Estimated by a model fitted to DFT

Q: What does surrogate r2SCAN+rVV10 give for I-42d CuInSe2(110) on I-42d ZnGeAs2(110)?
A: The work of interfacial separation is 1.33 J m-2.

Task: estimate the surrogate r2SCAN+rVV10 result for a hexagonal tantalum diboride (101̄1)/cubic YZn (110) junction.
Answer: work of interfacial separation 2.95 J m-2

Q: What does surrogate r2SCAN+rVV10 give for a tetragonal calcium molybdate (101)/orthorhombic YCuS₂ (100) junction?
A: The work of interfacial separation is 0.75 J m-2.

Task: estimate the surrogate r2SCAN+rVV10 result for a tetragonal titanium aluminide (001)/cubic silver (110) junction.
Answer: work of interfacial separation 3.15 J m-2

Task: estimate the surrogate r2SCAN+rVV10 result for Pnma PtGe(001) on Cmc21 Bi2GeO5(100) (remark: this method failed a lab check: work of separation).
Answer: work of interfacial separation 1.27 J m-2

Q: What does surrogate r2SCAN+rVV10 give for a tungsten (110) [Pm3̄n]/cubic aluminum (110) junction?
A: The work of interfacial separation is 4.29 J m-2.

Task: estimate the surrogate r2SCAN+rVV10 result for titanium aluminide (101) on titanium monosilicide (110) (remark: this method has passed no lab check, and failed one on pairs that react).
Answer: work of separation (WoS) 3.04 J m-2

Task: estimate the surrogate r2SCAN+rVV10 result for a tetragonal Hf₂Ge (211)/rhombohedral cesium oxide (0001) junction (remark: this method failed a lab check: work of separation).
Answer: work of interfacial separation 0.53 J m-2

Task: estimate the surrogate r2SCAN+rVV10 result for a cubic NiMnSb (111)/hexagonal dysprosium (0001) junction.
Answer: work of interfacial separation 2.69 J m-2

Task: estimate the surrogate r2SCAN+rVV10 result for a rhombohedral PtCoO₂ (0001)/cubic iridium (111) junction.
Answer: work of interfacial separation 5.98 J m-2

Task: estimate the surrogate r2SCAN+rVV10 result for an orthorhombic scandium monogermanide (010)/orthorhombic sodium pentasulfide (011) junction (remark: this method failed a lab check: work of separation).
Answer: work of interfacial separation 1.84 J m-2

Task: estimate the surrogate r2SCAN+rVV10 result for Pm-3m Ti3AlN(110) on Fm-3m NaI(100) (remark: this method failed a lab check: work of separation).
Answer: work of interfacial separation 0.66 J m-2

Task: estimate the surrogate r2SCAN+rVV10 result for a rhombohedral bismuth telluride (0001)/cubic germanium telluride (111) junction.
Answer: work of interfacial separation 0.42 J m-2

Q: What does surrogate r2SCAN+rVV10 give for a cubic Ir₃Ge₇ (100)/cubic tantalum (100) junction?
A: The work of interfacial separation is 3.9 J m-2.

Task: estimate the surrogate r2SCAN+rVV10 result for a monoclinic Nb₆C₅ (111̄)/hexagonal magnesium (0001) junction.
Answer: work of interfacial separation 2.58 J m-2

Q: What does surrogate r2SCAN+rVV10 give for P4/mmm FePd(101) on Fm-3m Rh2P(111)?
A: The work of interfacial separation is 2.95 J m-2.

Q: What does surrogate r2SCAN+rVV10 give for Fm-3m NdTe(100) on P6/mmm TaB2(10-12)?
A: The work of interfacial separation is 2.16 J m-2.

Task: estimate the surrogate r2SCAN+rVV10 result for a cubic vanadium (100)/tetragonal yttrium disilicide (001) junction.
Answer: work of interfacial separation 3.97 J m-2

Task: estimate the surrogate r2SCAN+rVV10 result for a hexagonal Zr₂InN (0001)/cubic zirconium carbide (100) junction.
Answer: work of interfacial separation 3.33 J m-2

Task: estimate the surrogate r2SCAN+rVV10 result for I4/mcm CuAl2(101) on P-6m2 TaN(10-11).
Answer: work of interfacial separation 3.25 J m-2

Q: What does surrogate r2SCAN+rVV10 give for Pbam Pb3O4(100) on Fm-3m SrO(100)?
A: The work of interfacial separation is 0.78 J m-2.

Task: estimate the surrogate r2SCAN+rVV10 result for a hexagonal Zr₅Al₃C (0001)/cubic aluminum arsenide (111)B junction (remark: this method failed a lab check: work of separation).
Answer: work of interfacial separation 2.69 J m-2

Q: What does surrogate r2SCAN+rVV10 give for a rhombohedral tellurium trioxide (011̄2)/orthorhombic Ba₂ZnBi₂ (010) junction?
A: The work of interfacial separation is 2.65 J m-2.

Task: estimate the surrogate r2SCAN+rVV10 result for a silicon carbide (111)A [F4̄3m]/rhombohedral chromium(III) chloride (0001) junction.
Answer: work of interfacial separation 0.45 J m-2